| Compound | Method | Electron barrier [eV] |
|---|---|---|
| BeAl2O4(101) covered by CuAu(101) | ML-r2SCAN+rVV10 with HSE06 band edges | 5.0 |
| MgSiN2(010) covered by Y(0001) | ML-r2SCAN+rVV10 with HSE06 band edges | 2.4 |
| KBr(110) covered by In(101) | ML-r2SCAN+rVV10 with HSE06 band edges | 2.2 |
| TiAl(101) on Ca-ended CaSnO3(010) (orthorhombic perovskite structure) | ML-r2SCAN+rVV10 with HSE06 band edges | 0.0 |
| Ca-terminated CaSnO3(010) covered by Ir(111) | ML-r2SCAN+rVV10 with HSE06 band edges | 1.0 |
| LaAlO3(10−10) covered by Ca(001) | ML-r2SCAN+rVV10 with HSE06 band edges | 0.8 |
| LiF(110) covered by Au(001) | ML-r2SCAN+rVV10 with HSE06 band edges | 6.5 |
| zinc blende-structured SiC(110) covered by Mo(110) | ML-r2SCAN+rVV10 with HSE06 band edges | 0.5 |
| BaSO4(100) covered by Cu(111) | ML-r2SCAN+rVV10 with HSE06 band edges | 3.3 |
| Ag(111) on KBr(001) (rock salt structure) | ML-r2SCAN+rVV10 with HSE06 band edges | 2.4 |
| rutile-structured GeO2(101) covered by Tl(0001) | ML-r2SCAN+rVV10 with HSE06 band edges | 0.5 |
| HfSiO4(101) covered by CuAu(101) | ML-r2SCAN+rVV10 with HSE06 band edges | 4.1 |